{"formula": "HgNdRbSe3", "sg": "#63", "case": "300 K", "xc": "ML-r2SCAN+rVV10", "lattice thermal conductivity without isotope scattering [W m⁻¹ K⁻¹]": 0.81}
{"formula": "a-Te16.6Sn9.5Ga6.4Zn2.8O64.7", "xc": "ML-r²SCAN", "remark": "a learned potential made the glass", "ε(0)": 15.4}
{"formula": "AgRh5Ru4", "sg": "#123", "xc": "ML-r²SCAN", "plasma frequency [eV]": 6.25}
{"formula": "HfLu/Al2O3 interface", "xc": "ML-r²SCAN", "remark": "a learned potential made the glass; this method failed a lab check", "gate electrode EWF [eV]": 3.45}
{"formula": "Fe10Li10O24Si3Ti", "sg": "#1", "xc": "ML-r²SCAN", "remark": "without LO-TO splitting", "highest optical phonon frequency at Γ [cm⁻¹]": 894}
{"formula": "SnGa2Se4", "sg": "Fd-3m", "case": "at 300 K", "xc": "ML-r²SCAN", "lattice thermal conductivity without isotope scattering [W m⁻¹ K⁻¹]": 1.02}
{"formula": "a-Si–Ti–O–N (31.7 at.% Si, 4.7 at.% Ti, 45.2 at.% O and 18.4 at.% N)", "xc": "an ML model of a learned potential", "volumetric mass density [g/cc]": 2.62}
{"formula": "InAlP2 (110) contacted by Lu3Si5", "xc": "ML-r2SCAN with HSE06 band edges", "remark": "this method failed a lab check", "φBn [eV]": 0.98}
{"formula": "Ta6WMo5", "sg": "Immm", "xc": "ML-r²SCAN", "plasma frequency [eV]": 7.16}
{"formula": "Ta2Si on AlGaSb2(001)", "xc": "ML-r2SCAN with HSE06 band edges", "remark": "this method failed a lab check", "φBn [eV]": 0.51}
{"formula": "amorphous B85P15 oxide", "xc": "ML-r2SCAN+rVV10", "remark": "a learned potential made the glass", "E [GPa]": 37.6}
{"formula": "ordered CdSn0.5Si0.5Sb2", "sg": "#39", "xc": "ML-r²SCAN", "shear modulus of elasticity [GPa]": 22.2}
{"formula": "crystalline Cu3RuN4 on amorphous HfO2", "xc": "ML-r²SCAN", "remark": "a learned potential made the glass; this method failed a lab check", "gate electrode EWF [eV]": 4.35}
{"formula": "In4La6Ru2Si", "sg": "#99", "case": "(100) facet", "xc": "ML-r²SCAN", "r2SCAN-calculated hydrogen adsorption energy ΔE_H [eV]": -0.88}
{"formula": "β-(In0.25Ga0.75)2O3/β-Al0.25In0.25Ga1.5O3 interface, coherently strained to (010)-oriented β-Al1.25In0.25Ga0.5O3", "xc": "an ML model of a dielectric-dependent hybrid+SOC", "remark": "this method failed a lab check", "valence band offset ΔEv (positive if lower in the second layer) [eV]": 0.05}
{"formula": "C3GaLi2", "sg": "#164", "xc": "ML-r²SCAN", "predicted VBM–CBM gap [eV]": 0.00}
{"formula": "La3V3SnPt15", "sg": "P-43m", "case": "Pt and V on each other's sites, charge: 0", "xc": "ML-r²SCAN", "site-exchange energy for two neighboring atoms [eV]": 1.04}
{"formula": "Na(110) on Hf-ended SrHfO3(101) (orthorhombic perovskite structure)", "xc": "ML-r2SCAN+rVV10 with HSE06 band edges", "φBn [eV]": 1.03}
{"formula": "Ba8Bi5Co", "sg": "#82", "xc": "ML-r2SCAN+rVV10", "hole effective mass mp* [m_e]": 2.30}
{"formula": "Cd4Al6O12Se", "sg": "I-43m", "xc": "ML-r²SCAN", "bulk modulus B [GPa]": 111}
{"formula": "amorphous As48S52", "xc": "ML-r2SCAN+rVV10", "remark": "a learned potential made the glass", "formation energy relative to the pure elements [eV/atom]": -0.04}
{"formula": "schafarzikite-type CoO4Sb2", "case": "(110) facet, from the bulk band edges", "xc": "ML-r2SCAN+U", "valence band maximum below the vacuum level [eV]": 6.23}
{"formula": "In0.625Al0.0625Ga0.3125As/In0.75Al0.25As0.9375Sb0.0625 interface, coherently strained to (001)-oriented InAs", "xc": "ML-HSE06+SOC", "remark": "this method failed a lab check", "valence band offset ΔEv (positive if lower in the second layer) [eV]": 0.09}
{"formula": "Sr2Al2O5", "sg": "Ima2", "case": "F on O's site, in the growth that favours it most", "xc": "ML-r2SCAN with HSE06 band edges", "remark": "further charges may be stable", "defect formation energy with EF halfway between the VBM and CBM [eV]": -0.30}
{"formula": "AlGaN2 (0001) contacted by YGa2", "xc": "ML-r2SCAN with HSE06 band edges", "remark": "this method failed a lab check", "φBn [eV]": 1.57}
{"formula": "Rh", "sg": "Fm-3m", "case": "dilute Pt solute", "xc": "ML-r²SCAN", "enthalpy of solution from the pure element [eV]": -0.08}
{"formula": "Ba2NbO6Tb", "sg": "#87", "case": "O diffusion via vacancies, ion charge: -2, path: the easiest", "xc": "ML-r2SCAN on a learned potential's paths", "migration barrier Em [eV]": 0.61}
{"formula": "a-Hf27.7Ti5.7O66.7", "xc": "ML-r2SCAN+rVV10", "remark": "a learned potential made the glass", "formation energy relative to the pure elements [eV/atom]": -3.67}
{"formula": "amorphous In38Zn32Sn15Ga15 oxide", "xc": "ML-r2SCAN+rVV10", "remark": "a learned potential made the glass", "formation energy relative to the pure elements [eV/atom]": -1.75}
{"formula": "S2Sn", "sg": "#164", "case": "F incorporated on the S sublattice", "xc": "ML-DD-RSH-CAM", "remark": "further charges may be stable", "charge-state transition level (0/-1) referenced to the VBM [eV]": 2.41}
{"formula": "Al3As8In3TeY3", "sg": "#9", "xc": "ML-r2SCAN+rVV10", "predicted VBM–CBM gap [eV]": 0.00}
{"formula": "BeCN2", "sg": "P-3c1", "xc": "ML-HSE", "predicted VBM–CBM gap [eV]": 3.81}